Note: every value here is a machine-learned estimate of the named method's result; none was calculated or measured. Some random noise has been added.

Here the interstitial detachment energy (cost of moving the added interstitial far from the cluster, all species neutral) for the Zn interstitial added to a vacancy with two Mg on neighbouring lattice sites in germanium is given by ML-predicted HSE06 as 2.37 eV.
For O at an interstitial site directly beside the Al_i defect in HfZrO4, we find the ML-predicted HSE06 pair binding strength (energy by which the neutral pair lies below its separate neutral constituents) to be 4.9 eV.
Note on substitutional C on the Se site adjacent to a single W interstitial in ZnSe (F-43m): binding energy (drop in energy from two distant neutral defects to one neutral pair) with ML-predicted HSE06 is 4.5 eV.
Result for a single H interstitial at the plane of contact between TiSi (FeB type) and SiGe(001) (remark: an idealized interface), ML-predicted r2SCAN level, interfacial dopant segregation energy: -1.35 eV.
As for an interface holding an amount of Cl equivalent to 0.56 ML between Ta(110) and ZrO2-ended BaZrO3(001) (cubic perovskite structure) (remark: not checked against measurements), the film-substrate work of separation (including relaxation, with the impurity remaining on the surface where it is more stable) with ML-predicted r2SCAN comes out at 0.19 J/m2.
The ML-predicted HSE06 data give the defect-defect binding energy for the nearest-neighbour configuration of one C atom in place of a host Ge atom and a vacant Ge site in SiGe (remark: all defects neutral) as 0.09 eV.
When the nearest-neighbour configuration of P at a site normally held by O and an extra Cl atom between lattice sites in wurtzite BeO is treated with ML-predicted HSE06, the neutral binding energy (referenced to the two isolated neutral defects, positive if pairing is favoured) is 3.37 eV.
Checked the ML-predicted HSE06 neutral complex binding energy for an extra Zn atom between lattice sites and one Sr atom in place of a host Ga atom side by side in zinc-blende GaP and got 2.8 eV.
Entry for a complex of As on the Mo sublattice and Bi on the S sublattice at nearest-neighbour separation in MoS2 (P63/mmc): ML-predicted HSE06 binding energy (drop in energy from two distant neutral defects to one neutral pair) = 0.87 eV.
ML-predicted HSE06 | S at a site normally held by O directly beside C occupying one O site in La2O3 (P-3m1) | neutral-state binding energy | about 0.04 eV
With exchange and correlation described by ML-predicted r2SCAN, the relaxed film-substrate work of separation for Zr(0001) on FeB-type TiSi(110) with O at an areal density of 8.8 nm^-2 between them (remark: not checked against measurements) is 1.3 J/m².
Estimated interstitial trapping energy (energy before capture minus energy after, neutral charge states throughout) for one N atom in an interstitial position held at a monovacancy with one Sn substituted in its first shell in silicon (ML-predicted HSE06): 3.38 eV.
With exchange and correlation described by ML-predicted HSE06, the defect binding energy (pair and separate parts all uncharged, positive means bound) for interstitial Ru and one Br atom in place of a host Ge atom side by side in Ge is 2.08 eV.
The ML-predicted r2SCAN functional places the interface segregation energy (referenced to the dopant inside the semiconductor, negative if the best interface site attracts it) for substitutional Be in the interfacial region of Sb (arsenic type)/Ge(001) (remark: an idealized interface) at -1.1 eV.
The value we adopt for the ML-predicted r2SCAN best-site segregation energy of the In-on-Si substitution at the Si(111) face beneath a layer of Li (remark: an idealized interface) is -1.6 eV.
The ML-predicted r2SCAN value of the interface segregation energy (referenced to the dopant inside the semiconductor, negative if the best interface site attracts it) for a single B interstitial at the buried interface of ZrVSi (relaxed from COD 9008332)-covered Si(110) (remark: an idealized interface) is -3.12 eV.
